ML-r²SCAN with HSE06's shift gives amorphous Y75Ni25 oxynitride with 7% N (remark: a learned potential made the glass; this method failed a lab check) a predicted band gap energy by the Tauc method of 3.76 eV.

ML-RPBE predicts that the (001) surface of Ti5Pd4Zn [Pmmm] has a DFT-RPBE OH adsorption energy of -1.24 eV.

ML-r²SCAN with HSE06's shift gives amorphous Hf51Al22Co20Sc7 oxide (remark: a learned potential made the glass; this method failed a lab check) a predicted band gap energy by the Tauc method of 4.54 eV.

ML-HSE06 hybrid DFT predicts that CaErGa2Te3 [P-421m] (remark: 4f levels left out) has a predicted electronic band gap of 0.00 eV.

ML-r²SCAN+rVV10 with HSE06 band edges predicts that GaAs(110) (F-43m) deposited on MoTe2(0001) (P6_3/mmc) has a VBO (film relative to the substrate) of -0.03 eV.

ML-r²SCAN+rVV10 gives an InP(110) (F-43m)/ScS(100) (Fm-3m) stack (remark: this method failed a lab check) an ideal work of separation (W_sep) of 0.93 J/m².

ML-r2SCAN meta-GGA predicts that a-B40Co36Zr24 (remark: a learned potential made the glass; the modulus is about 15% above a fully relaxed glass's) has a Young's modulus E of 195 GPa.

ML-r²SCAN+rVV10 predicts that a Pb2ZrTiO6(110) (I4mm) [perovskite (100)]/BaCu2O2(001) (I4_1/amd) stack (remark: this method failed a lab check) has an ideal work of separation (W_sep) of 2.38 J/m².

ML-r2SCAN meta-GGA gives ErTh3Te8Pd3 [I-4, tetragonal] a formation enthalpy of -1.22 eV per atom.

ML-HSE06 + SOC predicts that the interface of In0.125Al0.8125Ga0.0625Sb with MgSe0.75S0.25, pseudomorphic on In0.875Al0.125As(001) (remark: this method failed a lab check) has a CBO (second layer relative to the first layer) of -0.22 eV.

ML-r2SCAN meta-GGA gives CaV2O6 [P-31m, trigonal] a shear modulus of 52 GPa.

ML-r2SCAN meta-GGA gives NaCdPO4 [P2_1/c, monoclinic] a bulk modulus of 72 GPa.

ML-r²SCAN+rVV10 gives Tl(0001) on LaOBr(001) (matlockite type) (remark: this method failed a lab check) a separation work of 0.26 J/m².

ML-r²SCAN+rVV10 with HSE06 band edges predicts that NbAs(103) (I4_1md) on BN(100) (F-43m) (remark: this method failed a lab check) has a ΦBn of 3.64 eV.

an ML model of the study of adsorption in HSE06 (starting from r²SCAN's structures) gives the (011) surface of Rb2NiPd29Se4 [P1] an OH adsorption energy (HSE06) of 0.20 eV.

ML-HSE06 hybrid DFT predicts that the (331) surface plane of gunningite (ZnSO4·H2O) (from the bulk band edges) has an ionization potential of 9.16 eV.

ML-r²SCAN+rVV10 gives RbKAgCl3 [P21/m] a predicted electronic band gap of 3.10 eV.

ML-r2SCAN meta-GGA gives Zr11UNbRe2Ge6(001) [C2/m, monoclinic] a surface formation energy of 1.74 J/m².

ML-r²SCAN, quasi-harmonic to first order gives Hf6C2Fe5 [C2/m, monoclinic] a mean linear thermal expansion coefficient at 300 K from r2SCAN of 6.7 10⁻⁶/K.

ML-r²SCAN+rVV10 predicts that a-Si0.4Te0.6 (remark: a learned potential made the glass) has an energy of formation ΔEf of 0.04 eV per atom.

ML-DD-RSH-CAM predicts that a niobium self-interstitial in NdNbO4 [C2/c, monoclinic] (remark: further charges may be stable; 4f levels left out) has a (-/0) level relative to the valence band maximum of 5.13 eV.

ML-r2SCAN meta-GGA gives HfPd2Ag [Pmmn, orthorhombic] a formation enthalpy of -0.57 eV per atom.

ML-r2SCAN meta-GGA predicts that VCr8Ni3Pd8 [Cmmm, orthorhombic] has a ρ(300 K) of 38.2 micro-ohm cm.

ML-r²SCANh predicts that BeO [P6_3mc, hexagonal] (remark: without LO-TO splitting) has a highest-frequency Γ mode without LO–TO splitting of 889 cm-1.